Ba$_3$Zr$_2$S$_7$ (C2) by ML-r²SCAN+rVV10, quasi-harmonic to first order -> r2SCAN-calculated average linear thermal expansivity at T = 300 K 13 10⁻⁶/K
Sn$_2$O$_3$ (R3c) by ML-r²SCAN+rVV10 -> shear modulus of elasticity 24 GPa
Zr$_3$Au/ZnO (0001) by ML-r2SCAN -> interface energy E$_{int}$ -5.0 J/m²
CuGa$_2$BS$_4$ (I-4) by ML-r²SCAN+rVV10 -> predicted E$_g$ 2.0 eV
Zn2TeSe (Cm) by ML-r2SCAN -> effective mass (holes) 0.5 m0
Cu$_{0.83}$W$_{0.17}$ glass by ML-r2SCAN (remark: a learned potential made the glass) -> energy of formation from the elements 0.3 eV/atom
NbC/Ge (110) by ML-r²SCAN with HSE06 band edges (remark: this method failed a lab check) -> Schottky barrier height for electrons 0.5 eV
Hg$_4$As$_6$O$_{11}$ (C2/c) by ML-r2SCAN -> B$_0$ 21 GPa